A fitted model's guesses for real and hypothetical materials (not first-principles results)

Compound	Space group	Method	Remark	Result
Sc3Rh4As4	Immm	ML-r2SCAN meta-GGA	-	ε_2^inter(1.25 eV) 19.8
CuF4	Fdd2, no. 43	ML-r2SCAN and HSE06	-	lattice contribution to the permittivity ε_latt 1.79
AlKP4O12	P-4m2, no. 115	ML-r2SCAN meta-GGA	-	r2SCAN band gap before spin-orbit correction 6.25 eV
film of Au(111) on Ca4Bi2O(001), fit 2	-	ML-r2SCAN+rVV10 with HSE06 band edges	this method failed a lab check	Schottky barrier to the valence band 0.18 eV